Surrogate-model predictions

surrogate HSE06 run on ZrSiO4 (space group I4_1/amd), titanium–aluminum defect pair (Ti(Zr)–Al(Si)) (remark: shallow levels aren't counted) finished: (+/0) defect level above the top of the valence band = 0.26 eV
estimated HSE06 run on zinc blende Si0.5Ge0.5, gallium–gold defect pair (Ga(Si)–Au(Si)), ordered alloy (remark: shallow levels aren't counted) finished: (-/2-) defect level above the top of the valence band = 0.63 eV
ML-r2SCAN run on ZrO2 (zirconium oxide) (space group P4_2/nmc), migration of the chromium interstitial, tetragonal, net charge +4 finished: migration barrier = 2.45 eV
ML-HSE06 run on C (space group Fd-3m), As migration by the interstitial mechanism, diamond-cubic, charge +1 finished: migration barrier = 4.5 eV
surrogate HSE06 run on α-Al2O3 (space group R-3c), zinc–tungsten defect pair (Zn(Al)–W(Al)) finished: E_b (W(Al)^{0} + Zn(Al)^{-} → (W(Al)–Zn(Al))^{-}, energy cost of separating the pair) = 0.08 eV
ML-estimated HSE06 run on alpha-SnO (space group P4/nmm), vacancy–phosphorus defect pair (V(Sn)–P(Sn)) finished: E_b (P(Sn)^{+} + V(Sn)^{2-} → (P(Sn)–V(Sn))^{-}, energy cost of separating the pair) = 0.79 eV
ML-estimated HSE06 run on alpha-quartz SiO2 (space group P3_221), scandium–gallium defect pair (Sc(Si)–Ga(Si)) finished: E_b (Ga(Si)^{0} + Sc(Si)^{0} → (Ga(Si)–Sc(Si))^{0}, energy cost of separating the pair) = 0.8 eV
ML-HSE06 run on ZB InP, cadmium–calcium defect pair (Cd(In)–Ca(In)) finished: E_b (neutral pair from neutral constituents, energy cost of separating the pair) = 0.1 eV
ML-HSE06 run on baddeleyite-type HfO2, niobium–beryllium defect pair (Nb(Hf)–Be(Hf)) (remark: shallow levels aren't counted) finished: (+/-) defect level above the top of the valence band = 1.19 eV
ML-estimated HSE06 run on 2H-WSe2 (space group P63/mmc), Re on W's site next to Si on W's site finished: E_b (Re(W)^{+} + Si(W)^{-} → (Re(W)–Si(W))^{0}, energy cost of separating the pair) = 0.37 eV
surrogate HSE06 run on hexagonal La2O3, tungsten–beryllium defect pair (W(La)–Be(La)) (remark: shallow levels aren't counted) finished: (3-/4-) defect level above the top of the valence band = 4.94 eV
estimated HSE06 run on c-Si, nitrogen–vacancy defect pair (N(i)–V(Si)) finished: E_b (Fermi energy at mid-gap, energy cost of separating the pair) = 2.83 eV